ML estimates for known or invented materials.

tetragonal Pb$_{2}$ZrTiO$_{6}$(100) [perovskite (110)]/PdV(100) [F$\bar{4}$3m] interface / ML-r2SCAN+rVV10 (remark: this method failed a lab check) / ideal work of separation 2.56 J/m2
NiIr3 [R-3m] / ML-r²SCAN / plasma energy ħω_p 7.62 eV
La$_{5}$Si$_{3}$/ZnO(10$\bar{1}$0) / ML-r2SCAN with HSE06 band edges (remark: this method failed a lab check) / φ$_{Bn}$ -0.30 eV
BL CsMo$_{2}$O$_{2}$Br$_{6}$ / ML-r2SCAN+rVV10 (remark: this method failed a lab check) / W$_{sep}$ 0.223 J/m2
orthorhombic CaTiO$_{3}$(001) on a tetragonal CuInSe$_{2}$(110) substrate / ML-r2SCAN+rVV10 with HSE06 band edges / valence band lineup (film measured from the substrate) -2.89 eV
413 MAX phase AlTi$_{4}$N$_{3}$(0001)/cubic BaSnO$_{3}$(110) / ML-r2SCAN+rVV10 with HSE06 band edges (remark: this method failed a lab check) / φ$_{Bn}$ -0.75 eV
orthorhombic Ba$_{3}$Bi$_{2}$O [Cmcm, #63] / ML-r2SCAN+rVV10 / modulus of rigidity 17.5 GPa
amorphous Al$_{2}$O$_{3}$–crystalline MoTa interface / ML-r²SCAN (remark: a learned potential made the glass; this method failed a lab check) / effective metal work function 4.15 eV